Estimates for ideal, clean interfaces

Crystal; Functional; Remark; Interfacial work of separation [J m⁻²]
hexagonal Be(0001) on a tetragonal BaWO₄(001) substrate; ML-r2SCAN+rVV10; this method failed a lab check: work of separation; 0.5